However they are worded, all statements below give machine-learned estimates of the named method's results, not calculations or measurements. Some random noise has been added.

At the ML-predicted r2SCAN level, the interfacial segregation energy for an interstitial Li atom at the interface that Si(001) forms with amorphous Sc$_{0.8}$Y$_{0.2}$O$_{1.5}$ (remark: an idealized interface; a learned potential made the glass) is about -1.8 eV.
Applied to a cluster of one Mg substituted next to a vacancy in Ge after capturing an interstitial Zn atom, ML-predicted HSE06 gives the interstitial trapping energy (energy before capture minus energy after, neutral charge states throughout) as about 2.7 eV.
The table lists the ML-predicted HSE06 interstitial-to-cluster binding energy for diamond cubic Si (Fd-3m) containing a single Cu interstitial attached to the Al2V cluster (remark: all defects neutral) as 2.82 eV.
Applied to an interface holding a sheet density of 5.9e14 B atoms per cm² between Al(001) and TiSi$_2$(111) (C54 type) (remark: this method has passed no lab check, and failed one on pairs that react), ML-predicted r2SCAN+rVV10 gives the relaxed interfacial work of separation as about 2.1 J/m^2.
This section concerns a Pd–S defect pair (Pd$_{\mathrm{i}}$–S$_{\mathrm{i}}$) in tetragonal germania, whose pairing energy for neutral defects (isolated defects minus complex) in ML-predicted HSE06 is 3.31 eV.
In this work, the binding energy (positive means attraction) for neutral pair from neutral constituents for an interstitial Sc atom neighboring a substitutional Ba impurity at the Hf site in o-HfO2 (Pca2_1) at the ML-predicted HSE06 level is 6.0 eV.
Using ML-predicted HSE06, we find that the association energy for neutral defects (> 0 is attractive) for a fluorine substitutional on carbon complexed with platinum at an interstitial site (F(C)–Pt(i)) in 4H-SiC is about 4.6 eV.
Modelling Pt(001) on rock salt-structured KCl(110) with 6.5 atoms/nm² of O trapped beneath the film (remark: not checked against measurements) with ML-predicted r2SCAN, one finds that the relaxed work of separation (impurity left on the energetically preferred surface) is 0.32 J/m^2.
For the binding energy (positive if they attract) (between neutral defects) for interstitial Mn next to interstitial vanadium in zinc-blende SiGe (F-43m, an ordered alloy), the ML-predicted HSE06 value is about 1.6 eV.
For the relaxed work of separation (cost per unit area of detaching the film, with the impurity on the more favourable face) of the CuAu(101)/Ti-ended aluminium diboride-structured TiB$_2$(0001) stack with 3.2e14 Mn atoms per square centimetre between the layers (remark: not checked against measurements), ML-predicted r2SCAN yields about 3.2 J/m^2.
For the E_bind (positive if bound) for neutral defects for the complex formed by beryllium incorporated on the germanium sublattice and copper incorporated on the silicon sublattice in zincblende SiGe (ordered alloy structure), the ML-predicted HSE06 value is 0.3 eV.
Modelling Au on Si's site next to interstitial Zn in zinc-blende SiGe (F-43m, an ordered alloy) with ML-predicted HSE06, one finds that the E$_{bind}$ for neutral pair from neutral constituents (positive means attraction) is about 1.9 eV.
If you need the work of separation (relaxed, with the impurity staying on whichever surface gives the lower energy) for Au(111) on Ti-ended 211 MAX-structured Ti$_2$SC(0001) with C at 11.3 atoms per nm² between them (remark: this method has passed no lab check, and failed one on pairs that react), ML-predicted r2SCAN+rVV10 gives 1.2 J/m^2.
If you need the E<sub>b</sub> (neutral defects, positive = bound) for S<sub>Ge</sub>–Zn<sub>i</sub> in zinc blende SiGe (ordered alloy), ML-predicted HSE06 gives 1.88 eV.
For reference, the ML-predicted HSE06 binding energy Eb for neutral defects (positive = bound) for a pair made of Sb on the O site and Al on the Ti site in anatase (titanium(IV) oxide) is 2.0 eV.
